Within an ML model of a dielectric-dependent hybrid+SOC, the KTaO3–BaxPb1−xSnO3 (x = 0.5) heterointerface on YInO3(001) (remark: this method failed a lab check) is found to have a barrier height for electrons going from KTaO3 to Ba0.5Pb0.5SnO3 of -0.38 eV.

ZrPu2NiS5 (Cmc2_1) was studied in ML-r²SCAN, where its plasma energy ħω_p equals 0.27 eV.

Within ML-r2SCAN+rVV10, the (11-22) surface of V2SrO6 (P-31m) is found to have an ionisation energy of 6.99 eV.

The (100) surface of Bi2Ho2O7 (P2_1) (from the bulk band edges) was studied in ML-r²SCAN (remark: 4f levels left out), where its ionisation energy equals 5.35 eV.

The (100) surface of ZnRbO2 (P-1) (from the bulk band edges) was studied in ML-HSE06, where its ionisation energy equals 4.46 eV.

Within ML-r2SCAN+rVV10 with HSE06 band edges, Fd-3m CoCr2O4(111) on I41/amd GdVO4(110), fit 2 (remark: 4f levels left out) is found to have a barrier height for holes going from CoCr2O4 to GdVO4 of 2.22 eV.

Within ML-HSE06, Nb2Ca4O9 (P2_1/c) is found to have a high-frequency dielectric constant ε∞ of 4.01.

non-crystalline Si0.64La0.36O1.392N0.285 was studied in ML-r²SCAN (remark: a learned potential made the glass), where its estimated E_gap (incl. tail states) equals 3.61 eV.

Within ML-r2SCAN+U+rVV10, MoAgCsBr6 (P312) is found to have a me* of 3.6 m0.

Ag3Ga2In9Sr9Ge12 (P-4m2) was studied in ML-r²SCAN, where its plasma energy ħω_p equals 2.84 eV.

Ca(111) on NiGe(011) (MnP structure) was studied in ML-r2SCAN+rVV10 (remark: this method failed a lab check), where its separation work equals 2.35 J m⁻².

The (011) surface of VAg8S6 (Pmn2_1) was studied in ML-r2SCAN+rVV10, where its work function φ equals 5.36 eV.

the LaGaxSc1−xO3 (x = 0.5)–BaxCa1−xHfO3 (x = 0.5) heterointerface on SrZr0.5Ti0.5O3(001) was studied in an ML model of a dielectric-dependent hybrid+SOC (remark: this method failed a lab check), where its barrier height for holes going from LaGa0.5Sc0.5O3 to Ba0.5Ca0.5HfO3 equals 0.51 eV.

the Ge1−xSnx (x = 0.0625)–Al0.3125Ga0.6875As0.6875Sb0.3125 heterointerface on GaAs(110) was studied in ML-HSE06+SOC (remark: this method failed a lab check), where its barrier height for holes going from Ge0.9375Sn0.0625 to Al0.3125Ga0.6875As0.6875Sb0.3125 equals 0.42 eV.

The (001) surface of C2AuFeO3S (P4/nmm) was studied in ML-r²SCAN, where its ionisation energy equals 5.61 eV.

Within ML-r²SCAN, the Al host with Ba solute at T = 550 K is found to have a ΔG_seg (bulk → GB) of -2.25 eV.